# Values estimated by a neural network for known or invented materials (not simulated directly)

According to ML-HSE06 with spin–orbit coupling, the In0.625Ga0.375As0.625P0.375–Sn0.125Ge0.875 heterointerface, coherently strained to (110)-oriented ZnS0.375Te0.625 (remark: this method failed a lab check) has a hole barrier from the first layer into the second of -0.8 eV.

At the ML-r²SCAN with HSE06 band edges level, an As-on-Ge substitution in Ag2ZnGeS4 (space group I-4) (growth conditions giving the lowest defect formation energy) (remark: further charges may be stable) shows a formation energy with Fermi level in mid gap of 0.8 eV.